1. ordered Rb0.5Li1.5S (space group C2/m): ML-r2SCAN meta-GGA high-frequency dielectric constant ε∞ (r2SCAN) 3.42
2. CsV3Au2Se4O18 (space group P63): ML-r2SCAN meta-GGA high-frequency dielectric constant ε∞ (r2SCAN) 3.87